ML-r2SCAN gives Ni5CoTe8 [F-43m] an ω<sub>p</sub> of 3.16 eV. ML-r2SCAN gives Y<sub>2</sub>ScRh<sub>5</sub> [No. 63] an ω<sub>p</sub> of 2.95 eV. ML-r2SCAN predicts that Ti<sub>2</sub>InSn<sub>3</sub> [No. 65] has an ω<sub>p</sub> of 3.38 eV. ML-r²SCAN+rVV10, from the Fermi surface predicts that CdTb3 [Im-3m] has an average unscreened plasma frequency of 3.01 eV. ML-r²SCAN+rVV10 predicts that SrSeBi [Pnma] has an ω<sub>p</sub> of 2.93 eV. ML-r2SCAN gives SrSc5Al5Ir2 [R32] an ω<sub>p</sub> of 2.23 eV. ML-r2SCAN gives Hf<sub>4</sub>Mn<sub>3</sub>Zn<sub>6</sub> [No. 166] an ω<sub>p</sub> of 2.48 eV. ML-r2SCAN gives Sr3Au5 [Cmcm] an ω<sub>p</sub> of 3.36 eV.